InNi4Mg [#65] by ML-r2SCAN meta-GGA -> plasma energy ħω_p 4.44 eV
Ta2Si [#140] by ML-r²SCAN, from the Fermi surface -> mean plasma frequency 3.68 eV
TaHf3C4 [#12] by ML-r2SCAN meta-GGA -> plasma energy ħω_p 5.28 eV
Sc3Ta5Fe10Pd2 [P4/mmm] by ML-r2SCAN meta-GGA -> plasma energy ħω_p 2.71 eV
In2CuLa8 [#12] by ML-r2SCAN meta-GGA -> plasma energy ħω_p 2.18 eV
TaThGe2 [#62] by ML-r2SCAN meta-GGA -> plasma energy ħω_p 2.46 eV
SnCuPd [#107] by ML-r2SCAN meta-GGA -> plasma energy ħω_p 7.12 eV
TiYMg2O6 [#14] by ML-r2SCAN meta-GGA -> plasma energy ħω_p 0.98 eV
SrPm7Be2Si5 [Pmma] by ML-r2SCAN meta-GGA -> plasma energy ħω_p 1.76 eV
CoTi6YSi2B [#10] by ML-r2SCAN meta-GGA -> plasma energy ħω_p 2.02 eV
ZnScPr3Sb2P [#12] by ML-r²SCAN+rVV10 -> plasma energy ħω_p 2.13 eV
Ga2Ge7 [#187] by ML-r²SCAN, from the Fermi surface -> mean plasma frequency 3.05 eV
VN2Al6 [#69] by ML-r2SCAN meta-GGA -> plasma energy ħω_p 3.71 eV
Sn2Rh2Au6Ba [#2] by ML-r2SCAN meta-GGA -> plasma energy ħω_p 3.46 eV
Pd5Ti4Sr [#123] by ML-r2SCAN meta-GGA -> plasma energy ħω_p 3.49 eV
CrNiP [#62] by ML-r2SCAN meta-GGA -> plasma energy ħω_p 1.67 eV
Ga2Ni9Fe [#123] by ML-r2SCAN meta-GGA -> plasma energy ħω_p 4.08 eV
Sc5BiSe4 [Immm] by ML-r²SCAN, from the Fermi surface -> mean plasma frequency 4.37 eV
KGa2F6 [F-43m] by ML-r²SCAN, from the Fermi surface -> mean plasma frequency 3.09 eV
Fe11YB [#1] by ML-r2SCAN meta-GGA -> plasma energy ħω_p 2.76 eV
NiAc2S [#63] by ML-r2SCAN meta-GGA -> plasma energy ħω_p 3.05 eV
Pd2NiIn6Nb6Zr3 [#189] by ML-r2SCAN meta-GGA -> plasma energy ħω_p 2.22 eV
Al2Be5 [#15] by ML-r2SCAN meta-GGA -> plasma energy ħω_p 6.30 eV
Sn4Zn4Y3 [#71] by ML-r2SCAN meta-GGA -> plasma energy ħω_p 3.47 eV